# Predictions of a model fitted to DFT for real and hypothetical materials

formula; space group; case; theory; remark; result
ordered Ba0.4Sr0.6ClF; #129; -; ML-r2SCAN; -; effective mass (holes) 4.2 mₑ
yttrium palladium germanide (YPdGe3); #107; -; ML-r2SCAN; -; resistivity ρ at 300 K 31.0 micro-ohm cm
Mg3Be3Zn2CuO9; P-1; interstitial Be; ML-HSE06; further charges may be stable; (1+/0) charge transition level above the VBM 2.91 eV
TiRu(100) on top of Ru(0001), coincidence cell 2; -; -; ML-r2SCAN+rVV10; this method failed a lab check; work of separation per unit area 5.21 J/m^2